# Neural-network predictions for possibly hypothetical materials

ML-r2SCAN predicts that a-Al₂O₃ with a Hf₃Be overlayer (remark: a learned potential made the glass; this method failed a lab check) has an effective work function of 3.66 eV.

ML-r²SCAN with HSE06 band edges gives a phosphorus vacancy (V_P) in HgZn₄Ge₂Sb₂P₈ (I-4, no. 82) (remark: further charges may be stable) a (0/-) thermodynamic transition level above the valence band edge of 0.42 eV.